Estimates, from a fitted model

For each compound: ML-estimated highest phonon frequency [cm⁻¹]; ML-estimated Debye temperature [kelvin]; ML-estimated bulk modulus B [GPa]; ML-estimated thermal conductivity [W/(cm K)]; ML-estimated Young's modulus [GPa]
rhombohedral Fe0.05Cr1.95O3 (R-3c) is 672 696 230 0.125 300
Fe2S3 is 409 376 62 0.051 100
Be0.5Zn0.5Se is 507 342 76 0.088 100
MnH6SO7 is 3453 383 35 0.0146 40
K2I4Cd (P31c) is 158 106 10 0.00466 13
cubic K2Cr0.01Ga0.99AgF6 (Fm-3m) is 564 302 54 0.0152 52
NaSiNO is 1081 677 100 0.072 160
ordered CeCaSi0.5Ge0.5 is 264 258 50 0.0149 75